Estimates for ideal, clean interfaces

According to ML-estimated r2SCAN+rVV10, Pnma NdRhO3(100) on Fd-3m Si(110) has a work of separation (WoS) of 3.26 J/m².

According to ML-estimated r2SCAN+rVV10, InSiTe$_{3}$ (0001)/CaZn$_{2}$As$_{2}$ (0001) has a work of separation (WoS) of 0.59 J/m².

According to ML-estimated r2SCAN+rVV10, ZnGeN$_{2}$ (100)/MgSiN$_{2}$ (100) has a work of separation (WoS) of 4.39 J/m².

At the ML-estimated r2SCAN+rVV10 level, W$_{2}$B (101)/MgF$_{2}$ (110) (remark: this method failed a lab check: work of separation) shows a work of separation (WoS) of 0.89 J/m².

According to ML-estimated r2SCAN+rVV10, NiAl (110)/BaO (100) (remark: this method failed a lab check: work of separation) has a work of separation (WoS) of 0.98 J/m².

According to ML-estimated r2SCAN+rVV10, P42/mnm SnO2(100) on P21/c LaTaO4(100) has a work of separation (WoS) of 0.93 J/m².

According to ML-estimated r2SCAN+rVV10, Sn (101)/AlP (111)B (remark: this method failed a lab check: work of separation) has a work of separation (WoS) of 1.02 J/m².

According to ML-estimated r2SCAN+rVV10, AgMg(110) on TaN(11−20) (ε-TaN structure) (remark: this method has passed no lab check, and failed one on pairs that react) has an interfacial cleavage energy of 1.65 J/m².

According to ML-estimated r2SCAN+rVV10, YAg (100)/Li$_{2}$S (111) (remark: this method failed a lab check: work of separation) has a work of separation (WoS) of 0.81 J/m².

At the ML-estimated r2SCAN+rVV10 level, Im-3m K(100) on R-3 La4Ti3O12(10-14) (remark: this method failed a lab check: work of separation) shows a work of separation (WoS) of 0.7 J/m².

At the ML-estimated r2SCAN+rVV10 level, Sr$_{2}$Si (001)/Ca$_{3}$BN$_{3}$ (110) shows a work of separation (WoS) of 1.13 J/m².

At the ML-estimated r2SCAN+rVV10 level, Sr$_{2}$Sn (001)/InGaN$_{2}$ (010) [wurtzite (10-10)] shows a work of separation (WoS) of 1.79 J/m².

At the ML-estimated r2SCAN+rVV10 level, LaPb$_{3}$ (100)/Pt (111) shows a work of separation (WoS) of 3.42 J/m².

At the ML-estimated r2SCAN+rVV10 level, Pm-3m HoHg(111) on F-43m YPtSb(110) (remark: this method failed a lab check: work of separation) shows a work of separation (WoS) of 2.18 J/m².

According to ML-estimated r2SCAN+rVV10, P6/mmm ThNi2(10-10) on P4/mmm Ba2Nb5O9(001) has a work of separation (WoS) of 1.82 J/m².

At the ML-estimated r2SCAN+rVV10 level, Re(0001) on Sn-ended SrSnO3(010) (orthorhombic perovskite structure) (remark: this method failed a lab check: a work of adhesion's change between two substrates) shows an interfacial cleavage energy of 2.36 J/m².